Rough figures, taken from calculations and perturbed at random

[approximate HSE06] cubic BAs, vacant As site (remark: v_As(+1) can rearrange into a lower defect; v_As(0) can rearrange into a lower defect): charge transition level (+1/0) below the conduction band minimum = 1.39 eV
[approximate HSE06] zinc-blende GaP (space group F-43m), Mg in place of one Ga atom next to Mg substituting for Ga: binding energy (positive if they attract) (Fermi level at the conduction band's bottom) = -0.2 eV
[approximate HSE06] crystalline InGaZnO4, with Ga and Zn ordered in rows, single F interstitial adjacent to substitutional Mg on the Zn site (remark: Mg_Zn–F_i(+1) can rearrange into a lower defect; Mg_Zn–F_i can rearrange into a lower defect; the host may rearrange around Mg_Zn–F_i(+1)): +1/0 ionization level above the VBM = 0.13 eV
[approximate r2SCAN] GaAs (space group F-43m), interstitial Co diffusion, zinc-blende, charge +1, unpaired electrons: 2 (remark: The search reached its limit of time before it had tried every likely hop, so a lower path is likelier than usual): migration barrier (in all three dimensions) = 0.2 eV
[approximate r2SCAN] rock-salt TaC, W substituting Ta and migrating via a Ta vacancy: diffusion barrier (in all three dimensions) = 4.91 eV
[approximate HSE06] cubic BN, vacancy of B next to interstitial H: binding energy of the neutral pair = 7.56 eV
[approximate HSE06] hexagonal La2O3, Na interstitial [+1]: migration barrier (within the (0 0 1) plane) = 1.38 eV
[approximate HSE06] HfSiO4 (space group I41/amd), Si on Hf's site next to Ti on Hf's site: ε(-2/-3) above the valence band maximum = 5.51 eV
[approximate HSE06] 2H-WSe2 (space group P63/mmc), vacant Se site and an empty Se lattice site on neighbouring sites: defect-pair binding energy for v_Se(-1) + v_Se(0) → v_Se–v_Se(-1) = 1.01 eV
[approximate HSE06] cuprite Cu2O, nearest-neighbour configuration of Zn occupying one Cu site and a single O vacancy: charge-neutral pair binding energy = -0.24 eV
[approximate HSE06] low quartz (SiO2), Mg_Si-P_Si pair: pair binding energy (Mg_Si(-2) + P_Si(+1) → Mg_Si–P_Si(-1)) = 2.65 eV
[approximate HSE06] monoclinic ZrO2, nearest-neighbor pair of Ca on the Zr site and C substituting for O: ε(-2/-4) above the valence band maximum = 3.18 eV
[approximate r2SCAN] TiO2 (space group P42/mnm), Cl migration by the interstitial mechanism, rutile, charge +1: rate-limiting migration barrier (along [0 0 1]) = 1.42 eV
[approximate r2SCAN] YOF, mobile interstitial Au in charge state -1, rhombohedral (remark: In r2SCAN a form with the displaced host atom further from the guest, or the host further rearranged, lies up to 0.4 eV below the lowest compact form): long-range migration barrier (within the (0 0 1) plane) = 0.58 eV
[approximate r2SCAN] AlN (space group P63mc), W migration by the interstitial mechanism, wurtzite, charge +2, unpaired electrons: 2: migration barrier (within the (0 0 1) plane) = 1.68 eV
[approximate HSE06] wurtzite GaN, complex of F occupying one N site and the Mn-on-Ga substitution at nearest-neighbour separation: transition level below conduction band (+1/-1) = -0.21 eV